Machine-learning estimates, not calculations

According to surrogate r²SCAN+rVV10, tetragonal AgGaS2(101) with a MAX-phase V2GaC(0001) overlayer (remark: this method failed a lab check: work of separation) has a work of separation W_sep of 3 J m⁻². According to surrogate r²SCAN+rVV10, tetragonal Pb2ZrTiO6(100) [perovskite (110)] with a rhombohedral FeBO3(10-11) overlayer has a work of separation W_sep of 1.4 J m⁻². According to surrogate r²SCAN+rVV10, SiC(111)B (F-43m) with a Td-WTe2(001) overlayer (remark: this method failed a lab check: work of separation) has a work of separation W_sep of 0.8 J m⁻². At the surrogate r²SCAN+rVV10 level, cubic Co2MnSi(111) with a tetragonal Ti5Se4(110) overlayer shows a work of separation W_sep of 2.3 J m⁻². At the surrogate r²SCAN+rVV10 level, ferroelectric orthorhombic ZrO2(110) with a cubic ScB12(110) overlayer (remark: this method failed a lab check: work of separation) shows a work of separation W_sep of 2.9 J m⁻². At the surrogate r²SCAN+rVV10 level, α-BiNbO4(010) with a rhombohedral NaHF2(01-12) overlayer shows a work of separation W_sep of 0.4 J m⁻². According to surrogate r²SCAN+rVV10, antiperovskite K3OI(100) with a tetragonal TiH2(112) overlayer (remark: this method failed a lab check: work of separation) has a work of separation W_sep of 1.9 J m⁻². At the surrogate r²SCAN+rVV10 level, cubic Cu3VS4(110) with a tetragonal Ga2AsP(112) [zincblende (110)] overlayer shows a work of separation W_sep of 1 J m⁻². According to surrogate r²SCAN+rVV10, SiO2(001) (I-42d) with a CsCl-type YbPd(110) overlayer (remark: this method failed a lab check: work of separation) has a work of separation W_sep of 2.5 J m⁻². According to surrogate r²SCAN+rVV10, monoclinic Te2O5(100) with a cementite-type Cr3C(010) overlayer (remark: this method failed a lab check: work of separation) has a work of separation W_sep of 4.7 J m⁻². According to surrogate r²SCAN+rVV10, cubic PrB6(111) with a hexagonal MoC(11-20) overlayer has a work of separation W_sep of 3.3 J m⁻². At the surrogate r²SCAN+rVV10 level, orthorhombic BiTi8O7(010) with a cubic Pd3Sn(100) overlayer shows a work of separation W_sep of 2.9 J m⁻². According to surrogate r²SCAN+rVV10, tetragonal ZnGa2Te4(100) with an orthorhombic PbZrO3(001) overlayer has a work of separation W_sep of 0.4 J m⁻². According to surrogate r²SCAN+rVV10, cubic Cu3TaSe4(110) with an antifluorite Ir2P(100) overlayer (remark: this method failed a lab check: work of separation) has a work of separation W_sep of 1.6 J m⁻². At the surrogate r²SCAN+rVV10 level, hexagonal Zn(0001) with a cubic YZn(110) overlayer shows a work of separation W_sep of 2.1 J m⁻². According to surrogate r²SCAN+rVV10, I4/mcm Mo2B(101) on Cmcm YGe(111) has a work of separation W_sep of 3.2 J m⁻². According to surrogate r²SCAN+rVV10, Im-3m Ta(100) on P63/mmc Cd(10-11) has a work of separation W_sep of 2.8 J m⁻². At the surrogate r²SCAN+rVV10 level, trirutile ZnSb2O6(100) with a rock-salt NdS(100) overlayer (remark: this method failed a lab check: work of separation) shows a work of separation W_sep of 2.6 J m⁻². At the surrogate r²SCAN+rVV10 level, cubic Si(100) with a tetragonal ZnGeAs2(110) overlayer shows a work of separation W_sep of 1.8 J m⁻². According to surrogate r²SCAN+rVV10, NiAl(110) on CaTiO3(100) (orthorhombic perovskite structure) (remark: this method failed a lab check: a work of adhesion's change between two substrates) has a work of separation W_sep of 1.3 J m⁻². According to surrogate r²SCAN+rVV10, hexagonal NbB2(11-20) with a C15 NdPt2(100) overlayer has a work of separation W_sep of 3.5 J m⁻². According to surrogate r²SCAN+rVV10, P63/mcm Zr5Ge3(10-10) on P-6m2 LiPd(10-10) has a work of separation W_sep of 3.5 J m⁻². At the surrogate r²SCAN+rVV10 level, Fd-3m Ti2C(111) on R-3m HgIn(01-12) shows a work of separation W_sep of 2.9 J m⁻². At the surrogate r²SCAN+rVV10 level, baddeleyite-structured HfO2(111) with a Na(110) overlayer (remark: this method failed a lab check: a work of adhesion's change between two substrates) shows a work of separation W_sep of 0.7 J m⁻². At the surrogate r²SCAN+rVV10 level, Ti(0001) on Si-ended V3Si(111) (A15 structure) (remark: this method has passed no lab check, and failed one on pairs that react) shows a work of separation W_sep of 4.4 J m⁻². At the surrogate r²SCAN+rVV10 level, Td-TaIrTe4(001) with a hexagonal Zr(10-11) overlayer shows a work of separation W_sep of 1.9 J m⁻². At the surrogate r²SCAN+rVV10 level, antiperovskite K3OI(100) with a B2 ErMg(100) overlayer (remark: this method failed a lab check: work of separation) shows a work of separation W_sep of 1.5 J m⁻². At the surrogate r²SCAN+rVV10 level, perovskite GdGaO3(001) with a hexagonal Ta2GaC(0001) overlayer (remark: this method failed a lab check: work of separation) shows a work of separation W_sep of 2.9 J m⁻². According to surrogate r²SCAN+rVV10, orthorhombic SrCO3(001) with a tetragonal Nb5Ge3(101) overlayer (remark: this method failed a lab check: work of separation) has a work of separation W_sep of 1.3 J m⁻². At the surrogate r²SCAN+rVV10 level, hexagonal ScB2(10-11) with a cubic La(100) overlayer shows a work of separation W_sep of 2.4 J m⁻². According to surrogate r²SCAN+rVV10, palmierite-type Ba3V2O8(0001) with a trigonal GeO2(10-10) overlayer has a work of separation W_sep of 0.7 J m⁻². At the surrogate r²SCAN+rVV10 level, tetragonal PrOCl(001) with a tetragonal Cu2ZnSnSe4(001) overlayer shows a work of separation W_sep of 0.5 J m⁻².